Learned estimates of DFT results for known or invented materials:

amorphous Ni84Te16 oxide; ML-r²SCAN+rVV10 (remark: a learned potential made the glass); elastic modulus (E): 86 GPa
amorphous Ta2O5-In2O3-PbO-La2O3 (molar ratio 38.4:30.4:21.4:9.8); ML-r²SCAN+rVV10 (remark: a learned potential made the glass); formation energy relative to the pure elements: -2.67 eV per atom